compound; functional; electron barrier [eV]
KCl(001) covered by Pt(111); ML-r2SCAN+rVV10 with HSE06 band edges; 3.73
ScPO₄(100) covered by Mo(110); ML-r2SCAN+rVV10 with HSE06 band edges; 1.97
TiAl(101) on Ga2O3(010) (β-gallia structure); ML-r2SCAN+rVV10 with HSE06 band edges; 0.39
LaScO₃(001) covered by Cu(111); ML-r2SCAN+rVV10 with HSE06 band edges; 2.49
ZnO(112̄0) covered by CuZn(110); ML-r2SCAN+rVV10 with HSE06 band edges; 0.25
GaPO₄(011̄2) covered by Zn(0001); ML-r2SCAN+rVV10 with HSE06 band edges; 2.13
LaScO₃(010) covered by Ga(010); ML-r2SCAN+rVV10 with HSE06 band edges; 2.60
BeO(112̄0) covered by Ag(001); ML-r2SCAN+rVV10 with HSE06 band edges; 4.81
Ti(0001) on LiGaO2(010) (β-NaFeO2 structure); ML-r2SCAN+rVV10 with HSE06 band edges; 0.74
Mg(0001) on SrMoO4(001) (scheelite structure); ML-r2SCAN+rVV10 with HSE06 band edges; 0.48
LiGaO₂(100) covered by Sn(100); ML-r2SCAN+rVV10 with HSE06 band edges; 1.62
SrMoO₄(112) covered by NiAl(110); ML-r2SCAN+rVV10 with HSE06 band edges; 0.85
Zr-terminated SrZrO₃(010) covered by Be(0001); ML-r2SCAN+rVV10 with HSE06 band edges; 2.09
SrF₂(111) covered by Zn(0001); ML-r2SCAN+rVV10 with HSE06 band edges; 3.39
Fe(110) on BeAl2O4(101) (olivine structure); ML-r2SCAN+rVV10 with HSE06 band edges; 4.28
Y₂O₃(110) covered by Ag(111); ML-r2SCAN+rVV10 with HSE06 band edges; 2.78
CuZn(110) on LiF(001) (rock salt structure); ML-r2SCAN+rVV10 with HSE06 band edges; 6.29
LiGaO₂(100) covered by Rh(111); ML-r2SCAN+rVV10 with HSE06 band edges; 2.04
CoAl(110) on ZrO2(110) (polar orthorhombic hafnia structure); ML-r2SCAN+rVV10 with HSE06 band edges; 1.93
ZnAl₂O₄(001) covered by Ni(001); ML-r2SCAN+rVV10 with HSE06 band edges; 2.58
Co(0001) on HfO2(210) (polar orthorhombic hafnia structure); ML-r2SCAN+rVV10 with HSE06 band edges; 2.66
TiO2-terminated SrTiO₃(001) covered by NiAl(110); ML-r2SCAN+rVV10 with HSE06 band edges; 0.16
tetragonal zirconia-type ZrO₂(101) covered by Rh(001); ML-r2SCAN+rVV10 with HSE06 band edges; 2.27
Y₂SiO₅(001) covered by Pt₃Sn(111); ML-r2SCAN+rVV10 with HSE06 band edges; 3.88
NaTaO₃(001) covered by Zr(0001); ML-r2SCAN+rVV10 with HSE06 band edges; 0.00
ZnGa₂O₄(001) covered by Al(111); ML-r2SCAN+rVV10 with HSE06 band edges; 0.22
ZnWO₄(010) covered by V(110); ML-r2SCAN+rVV10 with HSE06 band edges; 0.43
Ti(0001) on Cu2O(111) (cuprite structure); ML-r2SCAN+rVV10 with HSE06 band edges; 0.86
ScN(001) covered by Cu₃Au(111); ML-r2SCAN+rVV10 with HSE06 band edges; -0.09
KTaO₃(110) covered by Cu(001); ML-r2SCAN+rVV10 with HSE06 band edges; -0.38
La₂O₃(0001) covered by Re(0001); ML-r2SCAN+rVV10 with HSE06 band edges; 1.87
LaOBr(001) covered by TiN(001); ML-r2SCAN+rVV10 with HSE06 band edges; 0.48